| formula | functional | remark | n-SBH [eV] |
|---|---|---|---|
| cubic YB₆(111) on top of zinc-blende ZnTe(110) | ML-r2SCAN+rVV10 with HSE06 band edges | this method failed a lab check | 1.1 |
| orthorhombic Pd₃S(110) on top of hexagonal AlN(10-10) | ML-r2SCAN+rVV10 with HSE06 band edges | this method failed a lab check | 3.4 |
| trigonal Ag₂F(10-10) on top of pyroxene-type BiGaO₃(001) | ML-r2SCAN+rVV10 with HSE06 band edges | this method failed a lab check | 1.1 |
| rhombohedral B₁₃C₂(0001) on top of cubic BaSnO₃(110), lattice match 2 | ML-r2SCAN+rVV10 with HSE06 band edges | this method failed a lab check | -0.6 |